None of the values below was calculated or measured; each is a machine-learned estimate of what the named method would yield. Some random noise has been added.

The estimated r2SCAN+rVV10 functional places the interfacial work of separation for Nb-ended NbB₂(0001) coated with Al(111), with O at an areal density of 1.7 nm^-2 at the boundary (remark: this method has passed no lab check, and failed one on pairs that react) at 3.5 J/m^2.
For the CaSi/Ge(001) interface with one W atom in an interstitial position (remark: an idealized interface), the interface segregation energy at the estimated r²SCAN level of theory is about -2.13 eV.
If you need the E_bind (neutral defects, positive if bound) for the Se-Sc pair (Se_{F}–Sc_{i}) in cubic CaF2 (calcium fluoride) (Fm-3m), estimated HSE gives 6.0 eV.
Estimated r²SCAN predicts the dopant segregation energy (best interface site relative to the semiconductor interior, negative if the interface is preferred) for substitutional In on the Si site at an interface site in the ScSn₂/Si(110) stack (remark: an idealized interface) to be -1.4 eV.
Within estimated HSE, the pair binding energy for neutral defects (isolated defects minus complex) for a Na–W defect pair (Naᵢ–W_Ge) in diamond-cubic Ge (Fd3̄m, #227) comes to 1.2 eV.
Note on the Mn_i defect at the Si(001) face beneath a layer of TiB (remark: an idealized interface): best-site segregation energy with estimated r²SCAN is -2.2 eV.
Estimated HSE predicts the binding energy (positive if they attract) (between neutral defects) for oxygen-site arsenic next to indium-site ruthenium in bixbyite In$_2$O$_3$ (Ia$\bar{3}$, cubic) to be 0.6 eV.
